However they are worded, all statements below give machine-learned estimates of the named method's results, not calculations or measurements. Some random noise has been added.

We report the ML-predicted HSE06 defect-pair binding energy (all species neutral, positive for attraction) for 1L WS2 containing As substituting for S and the Zn adatom as nearest neighbours as 2.2 eV.
Entry for Pt (001) in contact with Pd2Si (11-21) across an interface containing Cl at 1.00 monolayer coverage (remark: not checked against measurements): ML-predicted r2SCAN relaxed work of separation (cost per unit area of detaching the film, with the impurity on the more favourable face) = 2.0 J m-2.
Method: ML-predicted HSE06; property: Eb (neutral pair from neutral constituents, positive = bound); structure: the Ni_Ge-V_Ge associate in diamond-cubic germanium (#227); value: about 0.95 eV.
The predicted dopant segregation energy (best interface site relative to the semiconductor interior, negative if the interface is preferred) for a single Be atom replacing Ge placed at the VGe2 (CrSi2 type)-on-Ge (110) interface (remark: an idealized interface), using ML-predicted r2SCAN, is about -0.5 eV.
The work of separation (relaxed separated slabs minus the joined interface, per unit area, with the impurity on its preferred side) for Au (001)/CoSi (110) with 8.6e14 atoms/cm² of Ti between film and substrate (remark: this method has passed no lab check, and failed one on pairs that react), according to ML-predicted r2SCAN+rVV10, is 3.41 J m-2.
As for the Zn_i–B_i complex in C-type Y2O3, the binding energy (positive if they attract) (between neutral defects) with ML-predicted HSE06 comes out at 1.2 eV.
Note on a C–Li defect pair (C_i–Li_Si) in zinc-blende SiGe (alloy in an ordered configuration): binding energy (positive if they attract) (between neutral defects) with ML-predicted HSE06 is 1.92 eV.
The table lists the ML-predicted r2SCAN dopant segregation energy (positive if the dopant prefers the semiconductor interior to every interface site) for the Rh2Si/SiGe (100) interface with one Bi atom in place of a host Si atom (remark: an idealized interface) as -1.3 eV.
Density functional theory with ML-predicted HSE06 puts the E_b (energy cost of separating the pair) for neutral pair from neutral constituents for the Vac_O-Pt_Be complex in wurtzite BeO at 4.12 eV.
Our ML-predicted HSE06 estimate of the binding energy of the complex for neutral pair from neutral constituents (energy released on pairing) for substitutional Ga on the Al site complexed with an Au interstitial (Ga(Al)–Auᵢ) in zinc-blende aluminum arsenide (F4̄3m, #216) is 0.3 eV.
If ML-predicted HSE06 is used for the Br_{O}-Li_{i} complex in α-quartz GeO2, the resulting binding energy (positive if they attract) (between neutral defects) is -0.3 eV.
If ML-predicted r2SCAN+rVV10 is used for the Bi (0001)-on-V-ended V2AlC (0001) interface carrying Mn at a dose of 1.2e15 cm^-2 (remark: this method has passed no lab check, and failed one on pairs that react), the resulting impurity-modified work of separation is about 2.4 J m-2.
Next is Sn on a host lattice site sitting between the VH2 (relaxed from COD 1538936) film and the Si (100) surface (remark: an idealized interface), where ML-predicted r2SCAN puts the interface segregation energy (lowest-energy interface site minus semiconductor bulk site) at about -0.50 eV.
Evaluating the pair binding energy (positive means attraction) for neutral defects for a vacancy–Zr defect pair (V_{Mo}–Zr_{i}) in molybdenite (molybdenum(IV) sulfide) (P63/mmc, No. 194) with ML-predicted HSE06 gives about 5.9 eV.
The ML-predicted r2SCAN value of the segregation energy per dopant atom for Cr at an interstitial site in the interfacial region of Mo3Ge (A15)/Ge (111) (remark: an idealized interface) is about -2.5 eV.
